La4FeGe6Pt (space group I4mm)
functional: ML-r2SCAN
plasma energy: 2.10 eV

Zn2Al2S5 (space group P2_1), magnesium incorporated on the aluminum sublattice, in the growth that favours it most
functional: ML-r2SCAN with HSE06 band edges
remark: further charges may be stable
formation energy with the Fermi level at midgap: 0.18 eV